Rough figures, taken from calculations and perturbed at random

approximate HSE06 hybrid DFT predicts that a complex of a nitrogen interstitial and niobium incorporated on the hafnium sublattice in monoclinic HfO2 (remark: Nb_Hf–N_i can rearrange into a lower defect; N_i can rearrange into a lower defect) has a complex binding energy (Nb_Hf[+] + N_i[2+] → (Nb_Hf-N_i)[3+], energy cost of separating the pair) of -0.28 eV.
approximate HSE06 hybrid DFT predicts that La on Hf's site next to Y on Hf's site in HfZrO4 [Pc] (an ordered alloy) has a complex binding energy (E_F = E_v + E_g/2, energy cost of separating the pair) of -0.11 eV.
approximate HSE06 hybrid DFT predicts that P on Si's site next to Ti on Si's site in 4H-SiC [P63mc] has a complex binding energy (P_Si[+] + Ti_Si[-] → (P_Si-Ti_Si)[0], energy cost of separating the pair) of 0.17 eV.